compound; symmetry; system; method; remark; result
tetragonal Pr2O2Te(103)/triclinic HfZrO4(001) [baddeleyite (001)]; -; -; ML-r2SCAN+rVV10; this method failed a lab check; work of separation 1.6 J m-2
β-Ga2O3/β-In0.5Ga1.5O3 heterostructure (substrate: β-Al0.5Ga1.5O3(010)); -; -; an ML model of a dielectric-dependent hybrid + spin-orbit coupling; this method failed a lab check; valence band step from β-In0.5Ga1.5O3 to β-Ga2O3 -0.1 eV
Ru(0001) on Y2Si2O7(111) (thortveitite structure); -; -; ML-r2SCAN+rVV10 with HSE06 band edges; -; φBn 2.5 eV
LiCuAl2Sb4; I-4, No. 82; (001) slab; ML-RPBE; -; DFT-RPBE CO adsorption energy -0.4 eV
Cs4P2Se6·4H2O; Pnnm; -; ML-DFT-r2SCAN; -; bulk modulus 15 GPa
Rh(001) on YVO4(110) (zircon structure); -; -; ML-r2SCAN+rVV10; this method failed a lab check; work of separation 1.3 J m-2
Ga2Ge2O; I41/amd, No. 141; (100) slab; ML-DFT-r2SCAN; -; γ_surf 0.6 J m-2
single-layer antimonene in contact with ZrN(100); -; -; ML-r2SCAN+rVV10 with HSE06 band edges; this method failed a lab check; φBn 0.5 eV